VAlMgS4 (I4mm, No. 107); ML-r²SCAN; electronic dielectric constant: 7.24
Nd2NCl3 (Pbcn, No. 60); ML-HSE06; electronic dielectric constant: 4.04
Zn2Ga2MoOs (Cmm2); ML-r2SCAN and r2SCAN+rVV10; electronic dielectric constant: 20.0
NiCrMnSr2O7 (C2/m, No. 12); ML-HSE06, on the structure from r2SCAN+U; electronic dielectric constant: 5.24
Bi3NF6 (Pbcm); ML-r2SCAN and HSE06; electronic dielectric constant: 3.71
BaHg3Mo4O16 (Pmn21); ML-HSE06; electronic dielectric constant: 3.91
AlIn2AgO5 (P-6m2, No. 187); ML-r²SCAN; r2SCAN-calculated ε_inf: 4.25
Sr2PtTe (Fm-3m); ML-r²SCAN; r2SCAN-calculated ε_inf: 13.0
ZrCrCeO6 (P4_2nm, No. 102); ML-r2SCAN+U; electronic dielectric constant: 6.76
Al5Sc3Y4N12 (P4_2/m, No. 84); ML-r2SCANh; electronic dielectric constant: 6.06
NiLa2GeO6 (R-3, No. 148); ML-HSE06; electronic dielectric constant: 4.48
RbSc4ReAs2O13 (C2); ML-r2SCANh; electronic dielectric constant: 3.43
Sn2LiAg2F14 (P2_1, No. 4); ML-r2SCAN and HSE06; electronic dielectric constant: 2.61
magnesium ferrite (C222_1, No. 20); ML-HSE06; electronic dielectric constant: 4.83
TiLuBiCaO6 (R3, No. 146); ML-HSE06, on the structure from r2SCAN+U; electronic dielectric constant: 4.77
TiZr2N4 (Pnma, No. 62); ML-r²SCAN; electronic dielectric constant: 10.2
LiK3GeO4 (Pbca, No. 61); ML-HSE06; electronic dielectric constant: 2.59
K2SiSb2 (Ibam, No. 72); ML-r2SCAN and r2SCAN+rVV10; electronic dielectric constant: 6.76
Ca2B8O15 (P-1, No. 2); ML-r²SCAN; r2SCAN-calculated ε_inf: 2.61
Ho4Sr3O9 (R32, No. 155); ML-HSE06; electronic dielectric constant: 3.50
MnP2O4 (I41/a); ML-PBEsol+U; electronic dielectric constant: 3.23
CdAg2GeSe2S2 (C2, No. 5); ML-HSE06; electronic dielectric constant: 6.55
Mg3(AsO4)2 (P21/c); ML-r²SCAN; r2SCAN-calculated ε_inf: 2.74
K2Si2Se5 (Pna2_1, No. 33); ML-r²SCAN; r2SCAN-calculated ε_inf: 4.35